Values estimated by a neural network for materials that may not exist.

ML-r²SCAN+rVV10 run on P6_3/mmc hafnium(10-11) deposited on Immm Rb2PtS2(011) (remark: this method failed a lab check) finished: ideal work of separation (W_sep) = 1.34 J/m2
ML-r²SCAN+rVV10 run on Fm-3m Co2MnSi(110) deposited on Ia-3 magnesium phosphide (110), fit 2 (remark: this method failed a lab check) finished: ideal work of separation (W_sep) = 1.86 J/m2
ML-r²SCAN+rVV10 run on Fm-3m zirconium nitride (100) deposited on P-3m1 hafnium diselenide (0001) (remark: this method failed a lab check) finished: ideal work of separation (W_sep) = 1.26 J/m2
ML-r²SCAN+rVV10 run on Cmcm La3TaO7(100) deposited on I4_1md niobium phosphide (001) (remark: this method failed a lab check) finished: ideal work of separation (W_sep) = 1.71 J/m2
ML-r²SCAN+rVV10 run on Pm-3n V3Ge(110) deposited on P6_3/mmc Pt2Si3(0001) (remark: this method failed a lab check) finished: ideal work of separation (W_sep) = 4.72 J/m2
ML-r²SCAN+rVV10 run on Fm-3m Co2MnSi(110) deposited on Ia-3 lanthanum oxide (110) (remark: this method failed a lab check) finished: ideal work of separation (W_sep) = 1.18 J/m2
ML-r²SCAN+rVV10 run on Pm-3m RuAl(110) on Pnma YF3(010) (remark: this method failed a lab check) finished: ideal work of separation (W_sep) = 0.51 J/m2
ML-r²SCAN+rVV10 run on Pm-3m NdHg(100) deposited on Fm-3m titanium nitride (100) (remark: this method failed a lab check) finished: ideal work of separation (W_sep) = 1.79 J/m2
ML-r²SCAN+rVV10 run on R-3m diyttrium carbide (0001) deposited on P4_12_12 tellurium dioxide (101) (remark: this method failed a lab check) finished: ideal work of separation (W_sep) = 5.01 J/m2
ML-r²SCAN+rVV10 run on P42/mnm MnF2(100) on Fm-3m SnTe(100) (remark: this method failed a lab check) finished: ideal work of separation (W_sep) = 0.37 J/m2
ML-r²SCAN+rVV10 run on Fm-3m lanthanum nitride (100) deposited on P6_3/mmc tungsten diselenide (0001) (remark: this method failed a lab check) finished: ideal work of separation (W_sep) = 0.55 J/m2
ML-r²SCAN+rVV10 run on P2_1/m Pt6Si5(001) deposited on P-3m1 tantalum hemicarbide (01-11) (remark: this method failed a lab check) finished: ideal work of separation (W_sep) = 3.79 J/m2
ML-r²SCAN+rVV10 run on Pmc2_1 AlGaN2(010) [wurtzite (10-10)] deposited on Cmcm Gd3NbO7(111) (remark: this method failed a lab check) finished: ideal work of separation (W_sep) = 1.89 J/m2
ML-r²SCAN+rVV10 run on P4/mmm TaRu(110) deposited on P4_2/mnm magnesium antimonate (101) (remark: this method failed a lab check) finished: ideal work of separation (W_sep) = 3.80 J/m2
ML-r²SCAN+rVV10 run on Pm-3m scandium trialuminide (111) deposited on I4/mmm Sr4As2O(101) (remark: this method failed a lab check) finished: ideal work of separation (W_sep) = 1.05 J/m2
ML-r²SCAN+rVV10 run on Pnma strontium hydride (001) deposited on Pmn2_1 Cu2CdSiS4(010) (remark: this method failed a lab check) finished: ideal work of separation (W_sep) = 0.77 J/m2